GaSb0.6875As0.3125/GaAs (substrate: InP(001)) by ML-HSE06 with spin–orbit coupling (remark: this method failed a lab check) -> valence band discontinuity ΔEv (positive if higher in the first layer) 0.40 eV
HfO2 covered by crystalline AlOs by ML-DFT-r2SCAN (remark: a learned potential made the glass; this method failed a lab check) -> effective work function 4.06 eV
YPt2/β-Ga2O3(-201) Schottky junction by ML-r2SCAN with HSE06 band edges (remark: this method failed a lab check) -> Ec − EF at the interface -0.06 eV
ZnGa2Te2Se2 (P1) by ML-r2SCAN and r2SCAN+rVV10 -> ε_inf 8.0
sodium orthotellurate (R-3, #148), (11-20) surface, from the bulk band edges by ML-DFT-HSE06 -> valence band maximum below the vacuum level 4.71 eV
CaPd5Ga2 (Immm) by ML-DFT-r2SCAN -> estimated band gap 0.00 eV
LuSc2CoS6 (Pmm2, #25) by ML-DFT-HSE06 -> ε_inf 7.68
Mo2B/c-BN(001) Schottky junction by ML-r2SCAN with HSE06 band edges (remark: this method failed a lab check) -> Ec − EF at the interface 3.15 eV
lanthanum gallium oxide (R-3c, #167), N dopant on an O site (NO) by ML-r2SCAN with HSE06 band edges (remark: further charges may be stable) -> ε(0/−) − Ev 1.92 eV
Mg2AgGaAl (P21/m, #11) by ML-DFT-r2SCAN -> bulk modulus B0 63 GPa
LaZr3C2N2 (R-3m, #166), (0001) surface by ML-DFT-r2SCAN -> vacuum work function 2.79 eV
amorphous Ga43Ta42La15 oxide by ML-DFT-r2SCAN (remark: a learned potential made the glass) -> form. energy -2.83 eV/atom
Ca4P2O(001) (I4/mmm) grown on PbS(100) (Fm-3m), coincidence cell 3 by ML-r2SCAN+rVV10 with HSE06 band edges -> valence band discontinuity ΔEv (positive if higher in the film) -0.40 eV
Ba3BN3 (P4/mmm, #123), S dopant on a N site (SN) by ML-r2SCAN with HSE06 band edges (remark: further charges may be stable) -> ε(+/0) − Ev 1.25 eV
β-Al0.75In0.5Ga0.75O3/β-AlGaO3 (substrate: β-Al0.75Ga1.25O3(010)) by an ML model of a dielectric-dependent hybrid with spin–orbit coupling (remark: this method failed a lab check) -> valence band discontinuity ΔEv (positive if higher in the first layer) 0.12 eV
MoP2S (P-1), (010) surface by ML-RPBE -> RPBE-calculated hydrogen adsorption energy ΔE_H* 0.01 eV
K2TlBSe3 (P21/m) by ML-r2SCAN and r2SCAN+rVV10 -> ε_inf 4.68
TaV3O10 (I4/mmm, #139) by ML-r2SCAN+rVV10 (remark: without LO-TO splitting) -> top zone-centre optical mode 1033 cm⁻¹
Sr6MgTc2SeO15 (P-1, #2) by ML-DFT-r2SCAN -> mean linear CTE at 300 K 10.2 ×10⁻⁶ K⁻¹
ZrO2 covered by PbV by ML-DFT-r2SCAN (remark: a learned potential made the glass; this method failed a lab check) -> effective work function 4.14 eV
amorphous Si86Y10Zr4 oxynitride with 30% N by ML-r2SCAN with HSE06's shift (remark: a learned potential made the glass; this method failed a lab check) -> estimated Tauc gap 4.59 eV
Cu2ZnSnS4 (P-42m), (111) surface, from the bulk band edges by ML-r2SCAN+rVV10 -> valence band maximum below the vacuum level 5.27 eV
non-crystalline Mg39.8Al3.7W2.8O53.7 by ML-r2SCAN+rVV10 (remark: a learned potential made the glass) -> dens. 3.48 g/cm3
Na2CoGeO4 (Pc, #7) by ML-r2SCAN+U -> bulk modulus B0 78 GPa
Zr4VZn3 (P4/mmm, #123) by ML-DFT-r2SCAN -> modulus of elasticity in shear 46.0 GPa
HoTiO3Cl (Cmm2, #35) by ML-DFT-r2SCAN (remark: without LO-TO splitting) -> top zone-centre optical mode 792 cm⁻¹
2L-Mn3Te4 by ML-r2SCAN+rVV10 (remark: this method failed a lab check) -> energy per unit area required to separate the layers 0.505 J m⁻²
AgIn2PSe2 (I-4m2, #119), Sr dopant on an Ag site (SrAg) by ML-DFT-HSE06 (remark: further charges may be stable) -> ε(+/0) − Ev 0.85 eV
AgAuP3 (C2/m, #12), (010) surface by ML-DFT-r2SCAN -> E_surf 0.70 J m⁻²
PdGa5 on 4H-SiC(0001) by ML-r2SCAN with HSE06 band edges (remark: this method failed a lab check) -> Ec − EF at the interface 1.45 eV
Co4SiGe3Te4 (Pbca, #61) by ML-DFT-r2SCAN -> effective mass of a hole (m*h) 0.61 m_0
Zr5TiC6 (C2/m, #12), (10-1) surface by ML-DFT-r2SCAN -> vacuum work function 4.12 eV